These calculated values have been blurred a little, so none is exact

At the approximate HSE06 hybrid DFT level, Zr on Hf's site next to Zr on Hf's site in HfO2 (space group Pca21) shows a transition level above valence band (0/-1) of 5.56 eV.